# Estimates from a network trained on simulations for known or invented materials (not first-principles results)

Sn3(BO3)4 (space group R-3) by ML-r²SCAN+rVV10 → estimated E_g 3.4 eV
orthorhombic Ca2Au4Ga3 (space group Cmce) by ML-r2SCAN → estimated E_g 0.0 eV
β-(AlxGa1−x)2O3 (x = 0.75)/β-AlGaO3 interface grown on β-Ga2O3(001) by an ML model of a dielectric-dependent hybrid+SOC (remark: this method failed a lab check) → conduction-band edge of β-AlGaO3 above that of β-Al1.5Ga0.5O3 -0.4 eV
Hf3Be on amorphous alumina by ML-r2SCAN (remark: a learned potential made the glass) → work of separation W_sep without relaxation 3.8 J m-2
amorphous Ag37Te50Se13 by ML-r²SCAN+rVV10 (remark: a learned potential made the glass) → ΔE_f 0.0 eV atom⁻¹
monoclinic uranium trioxide (space group P2_1/c) by ML-r2SCAN → electronic dielectric permittivity ε_el (r2SCAN meta-GGA) 5.2
rhombohedral cadmium cyanamide (11-20) on top of tetragonal copper indium sulfide (110) by ML-r²SCAN+rVV10 with HSE06 band edges → valence-band edge of CdCN2 above that of CuInS2 -0.9 eV
GaAs1−xPx (x = 0.25)/InxGa1−xP (x = 0.625) interface grown on InP(001) by ML-HSE06+SOC (remark: this method failed a lab check) → valence-band edge of GaAs0.75P0.25 above that of In0.625Ga0.375P 0.4 eV
zirconium-palladium-titanium-nitrogen glass (59 at.% Zr, 12 at.% Pd, 6 at.% Ti and 23 at.% N) by ML-r2SCAN (remark: a learned potential made the glass) → density 6.9 g cm⁻³
orthorhombic InAl4Sb5 (space group Imm2), Al–In antisite pair, charge: 0 by ML-r²SCAN+rVV10 → ΔE for site exchange of a nearby atom pair 0.0 eV
cubic Ta7Nb7Ag14GeRh2 (space group Fm-3m) by ML-r2SCAN → estimated E_g 0.0 eV
cubic nickel (space group Fm-3m), Zn in dilute solid solution by ML-r2SCAN → enthalpy of solution from the pure element -0.4 eV
trigonal V3MoGa2Cu2 (space group P3m1) by ML-r2SCAN → incompressibility 156 GPa
orthorhombic BiSbO2S (space group Pnma) by ML-r²SCAN+rVV10 (remark: without LO-TO splitting) → highest Γ-point phonon frequency 575 cm^-1
film of cerium(111) on B-type pentoxide-structured niobium pentoxide (100) by ML-r²SCAN+rVV10 (remark: this method failed a lab check) → work of separation W_sep 3.1 J m-2
orthorhombic sodium trisulfide (space group Imm2) by ML-r²SCAN+rVV10 → estimated E_g 1.3 eV
monoclinic NaLiMgGeS4 (space group Pc), temperature: 300 by ML-r²SCAN+rVV10 → lattice contribution to the thermal conductivity at 300 K (directional average, single isotope per element, r2SCAN + BTE) 2.6 W/mK
tetragonal La2Ni4ZnSn3 (space group P-4m2) by ML-r2SCAN → formation enthalpy -0.5 eV atom⁻¹
cubic lithium chloride (100) on top of orthorhombic magnesium orthosilicate (100) by ML-r²SCAN+rVV10 with HSE06 band edges → valence-band edge of LiCl above that of Mg2SiO4 -0.1 eV
trigonal TaHfMoO6 (space group P-31c) by ML-r²SCAN+U → hole mass 6 m0
monolayer bismuth oxychloride/graphite by ML-r²SCAN+rVV10 → ideal work of separation (unrelaxed) 0.2 J m-2
Hf-Lu-Zr-O glass (cation ratio Hf:Lu:Zr = 62:27:11) by ML-r²SCAN+rVV10 (remark: a learned potential made the glass) → density 9.0 g cm⁻³
orthorhombic PrIrIn2 (space group Cmcm) by ML-r2SCAN → bulk resistivity at room temperature 41 μΩ-cm
glassy silver-zirconium-arsenic (47 at.% Ag, 19 at.% Zr and 34 at.% As) by ML-r²SCAN with HSE06's shift (remark: a learned potential made the glass; this method failed a lab check) → estimated Tauc bandgap E_g 1.7 eV
orthorhombic V2SiO6 (space group Cmcm) by ML-PBEsol+U → clamped-ion dielectric permittivity ε(∞) 4.9
K2LiInAs2 (space group Cmce), Mg on In's site by ML-HSE06 (remark: further charges may be stable) → (0/-1) level relative to the valence band maximum 0.1 eV
dihafnium silicide/6H-SiC(0001) by ML-r²SCAN with HSE06 band edges (remark: this method failed a lab check) → Φ_Bn 0.9 eV
Si-Ca-Zr-O glass (cation ratio Si:Ca:Zr = 55:34:11) by ML-r²SCAN+rVV10 (remark: a learned potential made the glass) → elastic modulus 74 GPa
Si-Ba-Zr-O glass (cation ratio Si:Ba:Zr = 65:27:8) by ML-r²SCAN+rVV10 (remark: a learned potential made the glass) → ΔE_f -3.2 eV atom⁻¹
crystalline CuNi on amorphous alumina by ML-r2SCAN (remark: a learned potential made the glass) → work of separation W_sep without relaxation 1.1 J m-2
(010)-oriented monoclinic Co3SiGe2O9 surface (space group Cm), from the bulk band edges by ML-HSE06 → IP 6.9 eV
V2O3F (space group Amm2) by ML-r²SCAN+U (remark: without LO-TO splitting) → highest Γ-point phonon frequency 722 cm^-1